BaNb3O7N (Cm) by ML-DFT (r2SCAN) → 12 component of the elastic stiffness tensor in Voigt notation 96 GPa
Sc$_3$Ga$_4$Ag$_6$Ir intermetallic (P6$_3$/mmc, #194) by ML-DFT (r2SCAN) → 12 component of the elastic stiffness tensor in Voigt notation 90 GPa
CaMgHgO3 (R-3) by ML-r²SCAN+rVV10 and r²SCAN → 12 component of the elastic stiffness tensor in Voigt notation 78 GPa
Sn$_4$O$_3$S (R$\bar{3}$m, #166) by ML-r²SCAN+rVV10 → 12 component of the elastic stiffness tensor in Voigt notation 32 GPa
barium zinc pyrophosphate (P2$_1$/c, #14) by ML-DFT (r2SCAN) → 12 component of the elastic stiffness tensor in Voigt notation 40 GPa
Ba$_3$PN (Pm$\bar{3}$m, #221) by ML-r²SCAN+rVV10 → 12 component of the elastic stiffness tensor in Voigt notation 22 GPa
Hf2Be2Ga2HgTe4 (P-3m1) by ML-r²SCAN+rVV10 → 12 component of the elastic stiffness tensor in Voigt notation 33 GPa
Hf2V2Pd (P212121) by ML-DFT (r2SCAN) → 12 component of the elastic stiffness tensor in Voigt notation 99 GPa
zirconium platinum germanide Zr$_3$PtGe$_3$ (C2/m, #12) by ML-DFT (r2SCAN) → 12 component of the elastic stiffness tensor in Voigt notation 115 GPa
La$_6$Sc$_5$Ga$_4$Ir intermetallic (Aem2, #39) by ML-DFT (r2SCAN) → 12 component of the elastic stiffness tensor in Voigt notation 39 GPa
Ti5FeAl6 (Immm) by ML-DFT (r2SCAN) → 12 component of the elastic stiffness tensor in Voigt notation 88 GPa
Y$_2$Pd$_3$Ga$_2$ intermetallic (Cmcm, #63) by ML-DFT (r2SCAN) → 12 component of the elastic stiffness tensor in Voigt notation 93 GPa
Hf$_4$W$_3$Au intermetallic (Pmmm, #47) by ML-DFT (r2SCAN) → 12 component of the elastic stiffness tensor in Voigt notation 145 GPa
scandium antimonide Sc$_2$Sb (I4/mmm, #139) by ML-r²SCAN+rVV10 → 12 component of the elastic stiffness tensor in Voigt notation 54 GPa
GeCrP$_2$O$_7$ (P$\bar{1}$, #2) by ML-r²SCAN+U → 12 component of the elastic stiffness tensor in Voigt notation 21 GPa
CoVSbO6 (C2/c) by ML-r²SCAN+U → 12 component of the elastic stiffness tensor in Voigt notation 147 GPa